# Output of a DFT surrogate for possibly hypothetical materials (not simulated directly)

ML-DFT-r2SCAN gives a NiSi2 contact to ZnO(000-1) a γ_int of -1.37 J m-2. ML-DFT-r2SCAN gives a (1 0 1) slab of Sn2O(SeO4) (space group P-42_1c) a surface formation energy of 0.24 J m-2. ML-r²SCAN+rVV10 with HSE06 band edges gives a ZnTe(110) (F-43m)/La2O3(110) (Ia-3) heterostructure a valence band offset Ev(ZnTe) − Ev(La2O3) of 1.90 eV. ML-r²SCAN+rVV10 predicts that C-terminated ζ-Fe2N-type W2C(110) covered by Pt(001) (remark: this method failed a lab check) has a work of interfacial separation per unit area of 3.93 J m-2. ML-r²SCAN+rVV10 with HSE06 band edges gives a GeTe(100) (Fm-3m)/LuNiSb(110) (F-43m) heterostructure a valence band offset Ev(GeTe) − Ev(LuNiSb) of 0.04 eV. ML-DFT-r2SCAN gives ZnGa2GeAsP3 (space group P2_12_12_1) an ε_elec from r2SCAN of 10.6. ML-DFT-r2SCAN predicts that NaZnGeO3(OH) (space group P212121) has an optical dielectric constant of 2.89. ML-DFT-r2SCAN predicts that Ba2Pd5Al4 (space group Fmmm) has a shear modulus of elasticity of 29.1 GPa.